A fitted model's guesses for possibly hypothetical materials.

ML-r2SCAN+rVV10 run on C8H9CoNO6 [No. 2] finished: predicted band gap = 1.50 eV
ML-DFT-r2SCAN run on Ta3Cr [I41/acd] finished: predicted band gap = 0.00 eV
ML-DFT-r2SCAN run on NdCrOSe2 [No. 12] (remark: 4f levels left out) finished: predicted band gap = 0.12 eV
ML-r2SCAN+U+rVV10 run on Mg2TiCl6 [No. 58] finished: predicted band gap = 2.33 eV
ML-DFT-r2SCAN run on Nb3Sn2SbAu12 [No. 119] finished: predicted band gap = 0.00 eV
ML-DFT-r2SCAN run on Sn19P4 [No. 217] finished: predicted band gap = 0.38 eV
ML-DFT-r2SCAN run on KUO2(NO3)3 [No. 15] finished: predicted band gap = 2.90 eV
ML-r2SCAN+U run on KTlMg2F6 [P4/mmm] finished: predicted band gap = 5.15 eV